Surrogate-model predictions for materials that may not exist

Compound & Space group & System & Theory & IP [eV] \\
\hline
CdTiN2 & I-42d & (111) surface, from the bulk band edges & ML-HSE06 & 5.18 \\
InLuO$_3$ & P6$_3$cm & (11$\bar{2}$0) slab, from the bulk band edges & ML-r2SCAN & 6.03 \\
BaInAlTe4 & P4/nbm & (201) surface, from the bulk band edges & ML-r2SCAN+rVV10 & 5.41 \\
Ag4As2S7 & C2/c & (001) surface, from the bulk band edges & ML-r2SCAN & 5.82 \\
CeRbSe$_2$ & R$\bar{3}$m & (10$\bar{1}$4) slab, from the bulk band edges & ML-r2SCAN+rVV10 & 3.43 \\
Tl3Cr(SeH)6 & R-3c & (01-12) surface, from the bulk band edges & ML-HSE06 & 5.22 \\
V$_3$Y$_2$MgO$_8$ & C2/m & (010) slab, from the bulk band edges & ML-HSE06 & 3.68 \\
BeB$_2$S$_4$ & I$\bar{4}$2m & (001) slab, from the bulk band edges & ML-r2SCAN & 6.24 \\
ordered Li$_{1.5}$Na$_{0.5}$TaO$_3$Br & P$\bar{3}$m1 & (10$\bar{1}$0) slab, from the bulk band edges & ML-HSE06 & 7.36 \\
Sr$_3$As$_4$ & Fdd2 & (132) slab, from the bulk band edges & ML-HSE06 & 3.97 \\
SrGeO$_2$ & P1 & (01$\bar{1}$) slab, from the bulk band edges & ML-HSE06 & 4.15 \\
BiPbO$_3$ & C2/m & (011) slab, from the bulk band edges & ML-r2SCAN & 4.89 \\
InGa2F9 & P321 & (10-10) surface, from the bulk band edges & ML-r2SCAN & 11.59 \\
ordered GaSb$_{0.5}$P$_{0.5}$ & P$\bar{4}$m2 & (112) slab, from the bulk band edges & ML-HSE06 & 4.91 \\
Ag$_2$SrTe$_2$ & Pnma & (100) slab, from the bulk band edges & ML-HSE06 & 4.32 \\
Sr2Si & Pnma & (100) surface, from the bulk band edges & ML-r2SCAN & 2.23 \\
Sc$_2$O$_3$ & P6$_3$/m & (0001) slab, from the bulk band edges & ML-HSE06 & 6.94 \\
MoMnNiO$_5$ & P$\bar{1}$ & (010) slab, from the bulk band edges & ML-HSE06 & 6.48 \\
CaP$_2$ & P4$_3$2$_1$2 & (100) slab, from the bulk band edges & ML-r2SCAN & 4.11 \\
GaAsSe3 & Pnma & (102) surface, from the bulk band edges & ML-r2SCAN+rVV10 & 5.52 \\
TcSn$_2$F$_8$ & C2/m & (20$\bar{1}$) slab, from the bulk band edges & ML-r2SCAN+rVV10 & 6.92 \\
Ga$_2$SiS$_3$ & P$\bar{1}$ & (100) slab, from the bulk band edges & ML-HSE06 & 5.50 \\
Pa$_2$BaO$_6$ & C2/m & (100) slab, from the bulk band edges & ML-r2SCAN & 4.11 \\
Mn$_2$CaAs$_2$ & I4/mmm & (110) slab, from the bulk band edges & ML-r2SCAN & 3.89 \\